Surrogate-model predictions for real and hypothetical materials (not first-principles results):

- KCu2NbSe4 (space group Ama2, No. 40), Ho atom occupying a Cu lattice site: ML-r²SCAN+rVV10 with HSE06 band edges (remark: further charges may be stable; 4f levels left out) (+/0) defect level above the top of the valence band 1.55 eV
- NdOCl (space group P4/nmm), Fe on Nd's site: ML-HSE06 (remark: further charges may be stable; 4f levels left out) (+/0) defect level above the top of the valence band 1.15 eV
- cubic bismuth rhodium telluride BiRhTe (space group P213, #198), I_Te: ML-DD-RSH-CAM (remark: further charges may be stable) (+/0) defect level above the top of the valence band 0.41 eV
- orthorhombic SnGe3O8 (space group Immm, #71), Sb_Ge: ML-HSE06 (remark: further charges may be stable) (+/0) defect level above the top of the valence band 3.31 eV